ML-LAK predicts that Cu2La3P4 (C2/m, no. 12) has a formation energy from the elements of -1.2 eV per atom.
ML-r2SCAN gives Zr6Nb4VGa2C5N (R-3m) a formation energy from the elements of -0.9 eV per atom.